Machine-learning estimates, not calculations

alpha-quartz silica (space group P3221), nitrogen-on-oxygen substitution complexed with an yttrium-on-silicon substitution (NO–YSi) / ML-predicted HSE06 (remark: shallow levels aren't counted) / transition level above valence band (+3/+2) 0.46 eV